Crystal & Symmetry & Method & Plasma frequency [eV] \\
\hline
Cu$_8$Si$_3$NiRh$_{12}$ & P3m1 & ML-r²SCAN & 4.44 \\
Ti$_2$Sb$_3$Pt & P$\bar{1}$ & ML-r²SCAN & 2.47 \\
AlCuRhY & R3m & ML-r²SCAN & 5.32 \\
Ir$_3$NiZr$_2$Si$_4$ & P$\bar{4}$m2 & ML-r²SCAN & 3.82 \\